Formula; Symmetry; Theory; Hole mass [m_e]
monoclinic Ca3SiO6; C2/c, no. 15; ML-r2SCAN+rVV10; 4
tetragonal barium tungsten sulfide Ba2WS5; I4mm, no. 107; ML-r2SCAN+rVV10; 0.9
trigonal strontium copper calcium fluoride SrCuCaF6; P-31c, no. 163; ML-r²SCAN; 46
MgMnAlO4; C2/c; ML-r²SCAN; 4
orthorhombic Mg2Ba2As2O; Imm2, no. 44; ML-r2SCAN+rVV10; 0.6
triclinic Zn2MgRb3K3Br12; P-1, no. 2; ML-r2SCAN+rVV10; 5
tetragonal Li4SeSI4Br4Cl4; I4/mmm, no. 139; ML-r2SCAN+rVV10; 1.1
monoclinic ZnSr2SbP; P21/m, no. 11; ML-r2SCAN+rVV10; 0.23